crystal & space group & system & theory & ionization energy [eV] \\
\hline
monoclinic CrCaO₄ (chromium calcium oxide) & C2/m, #12 & (010) face, from the bulk band edges & ML-HSE06 & 8.2 \\